Estimates only: a machine-learned model predicted what each named method would give, and no value below is a calculation or measurement. Some random noise has been added.

Q: What is the ML-predicted r2SCAN energy of segregation (dopant at the optimal interface site minus dopant in the semiconductor) for the H_i defect at the interface that Si(110) forms with V (bcc) (remark: an idealized interface)? A: -1.1 eV.
Result for the Ru(0001)/Zr-ended ZrB2(0001) (aluminium diboride structure) stack with 14.1 B atoms per square nanometre between the layers (remark: this method has passed no lab check, and failed one on pairs that react), ML-predicted r2SCAN+rVV10 level, work of separation after relaxation: about 5.5 J/m².
For one Ta atom in an interstitial position at the buried interface of SrSi-covered Si(110) (remark: an idealized interface), the interfacial segregation energy at the ML-predicted r2SCAN level of theory is -1.52 eV.
Estimated relaxed work of adhesion for the Ti(0001)-on-niobium monoxide-type NbO(110) interface carrying 7.3e14 C atoms per square centimetre (remark: not checked against measurements) (ML-predicted r2SCAN): 3.9 J/m².
The short answer is that the ML-predicted HSE06 binding energy of the added interstitial for Si containing one Zr atom in an interstitial position attached to a vacancy whose nearest neighbours include four N (remark: all defects neutral) is 1.0 eV.
Estimated interstitial-to-cluster binding energy for Ge (Fd-3m) containing the Fe interstitial attached to the P3V complex (remark: all defects neutral) (ML-predicted HSE06): about 4.02 eV.
Going by ML-predicted r2SCAN+rVV10, the relaxed work of separation (impurity left on the energetically preferred surface) for an overlayer of V(110) on K-ended cubic perovskite-type KMgF3(001) with 0.12 ML of N at the buried interface (remark: this method failed a lab check: a work of adhesion's change between two substrates) should be 0.45 J/m².
Applied to a single Cu interstitial located at the SiGe(001)/amorphous Dy2O3 boundary (remark: an idealized interface; a learned potential made the glass), ML-predicted r2SCAN gives the interfacial dopant segregation energy as about -1.03 eV.
The ML-predicted HSE06 data give the pair stabilization energy (energy saved by combining two neutral defects into a neutral complex) for the first-neighbour pair formed by Ta at a site normally held by In and the Mo interstitial in InP (F-43m) as 1.28 eV.
The predicted pair binding strength (energy by which the neutral pair lies below its separate neutral constituents) for SiC (P63mc) containing substitutional Br on the C site and one B atom in place of a host Si atom as nearest neighbours, using ML-predicted HSE06, is about 4.97 eV.
In the ML-predicted r2SCAN description of Al-ended Ti2AlN(0001) (211 MAX structure) covered first with 4.2e14 atoms/cm² of C and then with Pb(001) (remark: not checked against measurements), the relaxed work of adhesion is 0.48 J/m2.
Applied to a single S interstitial placed at the NiGe-on-Ge(001) interface (remark: an idealized interface), ML-predicted r2SCAN gives the bulk-to-interface transfer energy (dopant energy at the best interface site minus that in the semiconductor) as -1.1 eV.
Result for monolayer MoSe2 with the Ag_Mo substitutional defect sitting right next to Si occupying one Se site, ML-predicted HSE06 level, neutral complex binding energy: 1.19 eV.
ML-predicted r2SCAN | the Ir(111)-on-anti-CdI2-type Ta2C(0001) interface carrying 8.6 atoms of C per square nanometre (remark: not checked against measurements) | interfacial work of separation (both surfaces relaxed, impurity retained by the one that binds it more strongly) | 4.9 J/m2
Within ML-predicted r2SCAN, the segregation energy (minimum dopant energy over interface sites minus its energy within the semiconductor) for one Li atom in an interstitial position at the interface of NbB on Si(111) (remark: an idealized interface) comes to -0.9 eV.
Checked the ML-predicted r2SCAN relaxed interfacial work of separation for the Bi(0001)-on-Al-ended V2AlC(0001) (211 MAX structure) interface carrying 1.4e15 F atoms per square centimetre (remark: not checked against measurements) and got 0.3 J/m2.
